# Values estimated by a neural network for possibly hypothetical materials (not calculations)

We ran ML-r2SCAN on Nb2Cu3 (space group P4/m) and found that its shear modulus is 55 GPa.
When Ca5Sn9Pb6S20 (space group R3) is calculated with ML-r2SCAN, the shear modulus is 22.0 GPa.
We ran ML-r2SCAN on NaMg4As3 (space group R-3m) and found that its shear modulus is 26.9 GPa.
When Ac2Rh2Br7F7 (space group I-42m) is calculated with ML-r2SCAN, the shear modulus is 10.8 GPa.
We ran ML-r2SCAN on Y2Co2O5 (space group Pnma) and found that its shear modulus is 44.2 GPa.
When CuBiZr2 (space group P63mc) is calculated with ML-r2SCAN, the shear modulus is 50 GPa.
We ran ML-r2SCAN on Hf4Pd3P8 (space group P-4m2) and found that its shear modulus is 61 GPa.
When Zr3NbN2 (space group P21/m) is calculated with ML-r2SCAN, the shear modulus is 102 GPa.
When DyRh3Te (space group Pm-3m) is calculated with ML-r2SCAN, the shear modulus is 38.9 GPa.
We ran ML-r2SCAN on Ta2RhIr2B5 (space group Imm2) and found that its shear modulus is 160 GPa.
When La2Pd5Cu5 (space group Pmmm) is calculated with ML-r2SCAN, the shear modulus is 49 GPa.
We ran ML-r2SCAN on RbLa3Hf4Sb2Te2O24 (space group P-3) and found that its shear modulus is 43.4 GPa.